Predictions of a model fitted to DFT for materials that may not exist (not simulated directly).

Calculations on CdCuF4 (100) in #140 (from the bulk band edges) with ML-DFT-HSE06 yield an electron affinity of 4.74 eV.
Calculations on CaVCdPO7 (30-2) in #5 (from the bulk band edges) with ML-DFT-r2SCAN yield an electron affinity of 4.53 eV.